Properties predicted by machine learning for possibly hypothetical materials (not calculations)

According to ML-r²SCAN with hybrid band edges, GaN with a Ga0.9Dy0.1O1.5 overlayer (remark: a learned potential made the glass; this method failed a lab check; 4f levels left out) has an electron barrier of 0.51 eV. At the ML-r²SCAN with hybrid band edges level, 4H-SiC with a Mg0.3Sr0.7O overlayer (remark: a learned potential made the glass; this method failed a lab check) shows an electron barrier of -0.37 eV. According to ML-r²SCAN with hybrid band edges, InAs with a Sc0.6Mg0.4O1.3 overlayer (remark: a learned potential made the glass; this method failed a lab check) has an electron barrier of 3.37 eV. At the ML-r²SCAN with hybrid band edges level, 4H-SiC with a P0.5Ta0.5O1.71N0.19 overlayer (remark: a learned potential made the glass; this method failed a lab check) shows an electron barrier of 1.22 eV. According to ML-r²SCAN with hybrid band edges, amorphous Sm0.9Nb0.1O1.6 on monolayer MoSe2 (remark: a learned potential made the glass; this method failed a lab check; 4f levels left out) has an electron barrier of 2.81 eV. At the ML-r²SCAN with hybrid band edges level, InGaAs2 with an In0.8Ga0.2O1.5 overlayer (remark: a learned potential made the glass; this method failed a lab check) shows an electron barrier of -0.37 eV. According to ML-r²SCAN with hybrid band edges, monolayer WS2 with an Al0.6Ti0.4O1.7 overlayer (remark: a learned potential made the glass; this method failed a lab check) has an electron barrier of 0.77 eV. According to ML-r²SCAN with hybrid band edges, Ga2AsSb with a Ho2O3 overlayer (remark: a learned potential made the glass; this method failed a lab check; 4f levels left out) has an electron barrier of 2.15 eV. According to ML-r²SCAN with hybrid band edges, 4H-SiC with a Sc0.8Si0.2O1.37N0.15 overlayer (remark: a learned potential made the glass; this method failed a lab check) has an electron barrier of 0.97 eV. According to ML-r²SCAN with hybrid band edges, InAs with a Nb0.8Si0.2O2.4 overlayer (remark: a learned potential made the glass; this method failed a lab check) has an electron barrier of 2.11 eV. At the ML-r²SCAN with hybrid band edges level, 4H-SiC with a Si0.8Ca0.2N1.27 overlayer (remark: a learned potential made the glass; this method failed a lab check) shows an electron barrier of 1.12 eV. According to ML-r²SCAN with hybrid band edges, SiGe with an In2Si2O7 overlayer (remark: a learned potential made the glass; this method failed a lab check) has an electron barrier of 0.28 eV.